# Properties predicted by machine learning for materials that may not exist

ML-r2SCAN+rVV10 with HSE06 band edges run on In2O3(01−12) (corundum type)–RuAl(110) interface finished: Schottky barrier Φn = -0.39 eV
ML-r2SCAN run on Ge2 P3 Pd1(221) slab [Cc] finished: surface energy = 0.77 J/m2
ML-r2SCAN+rVV10 run on amorphous Sb89Y11 oxide (remark: a learned potential made the glass) finished: formation energy per atom = -1.67 eV/atom
ML-r2SCAN+rVV10 run on amorphous H6Sn94 (ρ = 2.689 g/cm³) (remark: a learned potential made the glass) finished: elastic modulus = 75 GPa
ML-r2SCAN+rVV10 run on amorphous Si0.9Ta0.1OxNy (N/(N+O) = 0.06) (remark: a learned potential made the glass) finished: dens. = 2.84 g/cm³
ML-r2SCAN+rVV10 with HSE06 band edges run on olivine-type BeAl2O4(101)–Ni(111) interface finished: Schottky barrier Φn = 4.72 eV
ML-r2SCAN+rVV10 run on hexagonal Zr(10-10)/trigonal CaMg2N2(10-11) (remark: this method failed a lab check) finished: interface separation energy = 1.81 J/m2
an ML model of a learned potential run on amorphous Y0.64Si0.3Ta0.06OxNy (N/(N+O) = 0.1) finished: dens. = 4.74 g/cm³